Estimates, from a fitted model

ML-estimated energy gap [electron volts]:
SrSb2WO8: 3.3
Cl2Cu0.6Zn0.4: 2.7
Ba1.96Sn0.04YGaTe5: 1.1
AsPSr2Zn: 1.4
ClO2SbZn: 3.6
Br5KTe2: 2.1
monoclinic AsCdRbS3 (P2_1/c, monoclinic): 2.5
CuNa2PrS3: 2.1
GdO8RuSc2Sr2: 2.0
tetragonal Ti0.9Pt0.1O2 (P4_2/mnm, tetragonal): 2.7
RbTa2PS10: 2.0
Ca3IrLiO6: 0.49
Ag2FeNaO8V2: 1.8
Ce2N2NiS2: 1.0
K0.59Sr0.998Ce0.001PO4.411: 7.0
Ba2AlSbSe5: 2.1